Machine-learning estimates for possibly hypothetical materials.

With ML-r2SCAN+rVV10, we obtain for amorphous HfTeBiBaOx (Hf:Te:Bi:Ba = 46:26:25:3) (remark: a learned potential made the glass) a formation energy of -2.48 eV/atom. Calculations on BePd deposited on amorphous ZrO2, with 7 interfacial O atoms per nm² with ML-r²SCAN (remark: a learned potential made the glass; this method failed a lab check) yield an effective work function of 4.39 eV. With ML-HSE, we obtain for a (1 0 0)-oriented surface of monoclinic SrCaPdO3 (strontium calcium palladium oxide) (space group C2/m, #12) (from the bulk band edges) an ionization energy of 3.98 eV. Calculations on La2SrTiO6 (space group P21/c) with ML-r2SCAN+U and HSE06 yield a static dielectric constant of 39.0. With ML-HSE, we obtain for a nickel-for-zinc substitution (Ni_{Zn}) in orthorhombic Zn2SiO4 (zinc silicate) (space group Pnma, #62) (remark: further charges may be stable) a transition level above valence band (0/-1) of 4.57 eV. Calculations on Ac9Y3V4Ge4 (space group Cmcm) with ML-r²SCAN yield a bulk modulus of 41.7 GPa. With ML-HSE, we obtain for orthorhombic ZnGaAs3 (zinc gallium arsenide) (space group Pnn2, #34) an electronic permittivity of 10.8. With ML-r²SCAN, we obtain for triclinic CuLa2O14Se2W2 (space group P-1, #2) (remark: without LO-TO splitting) a highest zone-center phonon of 960 cm⁻¹. Calculations on monoclinic Mn-Pd-Ru compound MnPd6Ru2 (space group C2/m, #12) with ML-r²SCAN yield a formation energy of -0.05 eV per atom. With ML-RPBE, we obtain for orthorhombic Ni-Cu-Au compound NiCuAu(1 1 2) (space group Cmcm, #63) an adsorption energy of OH by RPBE of 0.29 eV. With ML-evGW0, we obtain for Mg6GeO8 (space group P1) an estimated band gap of 7.40 eV. Calculations on cubic Ba-Pt-Cd compound BaPtCd(1 0 0) (space group F-43m, #216) with ML-r2SCAN+rVV10 yield a surface energy of 0.66 J/m².